At the ML-r2SCAN+rVV10 level, the marcasite-type NiSb2(010)/orthorhombic YF3(010) interface, lattice match 2 (remark: this method failed a lab check) shows an ideal work of separation of 0.3 J/m^2.
At the ML-r2SCAN+rVV10 level, a-Ta77K14N9 (2.720 g/cc) (remark: a learned potential made the glass) shows an energy of formation of 0.3 eV per atom.
According to ML-r2SCAN meta-GGA, Cu4Te3S [Cmmm] has a resistivity ρ at 300 K of 55 μΩ-cm.
According to ML-r2SCAN meta-GGA, In1 La3 S6 [P2_12_12, No. 18] has an electronic dielectric constant of 7.0.
According to ML-r2SCAN meta-GGA, an isolated Al impurity in Ag (elemental silver) [P6_3/mmc, No. 194] has a dissolution energy from the elemental solute of -0.2 eV.
According to ML-r2SCAN meta-GGA, a-Zn0.41Ga0.3In0.29O1.295 (remark: a learned potential made the glass) has an ε(0) of 14.
According to ML-r2SCAN+rVV10, amorphous B91Y9 oxide (remark: a learned potential made the glass) has a gravimetric density of 2.3 g/cm³.
At the ML-r2SCAN+rVV10 level, the SnPS3 bilayer (remark: this method failed a lab check) shows a W_sep of 0.24 J/m^2.
At the ML-r2SCAN with HSE06 band edges level, a V_Au center in Au1 O4 Ta1 [Imma, No. 74] (in the growth environment that most promotes this defect) (remark: further charges may be stable) shows an E_form (EF at midgap) of 3.4 eV.
At the ML-r2SCAN with hybrid band edges level, amorphous Hf0.5Ho0.5O1.27N0.32 on 4H-SiC (remark: a learned potential made the glass; this method failed a lab check; 4f levels left out) shows an electron tunneling barrier of 0.2 eV.
According to ML-r2SCAN+rVV10 with HSE06 band edges, the rhombohedral IrF3(10-14)/tetragonal CuGaS2(101) interface, lattice match 2 has a hole barrier from IrF3 into CuGaS2 of -0.1 eV.
At the ML-r2SCAN with HSE06 band edges level, a N_S center in In1 P1 S4 [I-4, No. 82] (in the growth environment that most promotes this defect) (remark: further charges may be stable) shows an E_form (EF at midgap) of 2.2 eV.
According to ML-r2SCAN meta-GGA, B6 Be3 C1 N1 [P2/m, No. 10] has an elastic shear modulus of 180 GPa.
According to ML-DFT (PBEsol), Ca2 H2 In1 [I4/mmm, No. 139] has an incompressibility of 39 GPa.
According to ML-r2SCAN+rVV10, Ag6 Ba3 Bi16 S27 Si1 [Cm, No. 8] has an intraband plasma frequency of 1.2 eV.
At the ML model of a dielectric-dependent hybrid+SOC level, Ba0.5Sr0.5Sn0.25Ge0.75O3/LaAl0.75Sc0.25O3 on Ba0.5Sr0.5Sn0.25Ti0.75O3(001) (remark: this method failed a lab check) shows an electron barrier from Ba0.5Sr0.5Sn0.25Ge0.75O3 into LaAl0.75Sc0.25O3 of 3.9 eV.
According to ML-RPBE, the O2 Ru5(0 0 1) surface [I4/mmm, No. 139] has an energy of oxygen adsorption with the revised Perdew–Burke–Ernzerhof (RPBE) functional of 1.7 eV.
According to ML-HSE06, on the structure from r2SCAN+U, F11 Mn2 Na3 Zn2 [Pna2_1, No. 33] has an electronic dielectric constant of 2.1.
At the ML-DFT (PBEsol) level, the In1 Mg1 Ti6(3 2 1) surface [Pm-3, No. 200] shows a WF of 3.8 eV.
At the ML-r2SCAN+rVV10 with HSE06 band edges level, a V_Cd center in Cd8 O6 S1 Se1 [Cm, No. 8] (in the growth environment that most promotes this defect) (remark: further charges may be stable) shows an E_form (EF at midgap) of 3.0 eV.
According to ML-r2SCAN with HSE06 band edges, Mg on Al's site in Al3AsP2 [P-1] (remark: further charges may be stable) has a trap level Et − Ev (0/−1) of 0.2 eV.
At the ML-r2SCAN meta-GGA level, a-Te54Ge30Ga16 (remark: a learned potential made the glass) shows an ε(0) of 22.
According to ML-r2SCAN+rVV10 with HSE06 band edges, P63mc BeO(10-10) on C2/c Y2SiO5(20-1) has a hole barrier from BeO into Y2SiO5 of -0.4 eV.
According to ML-DFT (PBEsol), La6 Mg5 Zn1 [Cmmm, No. 65] has a resistivity ρ at 300 K of 94 μΩ-cm.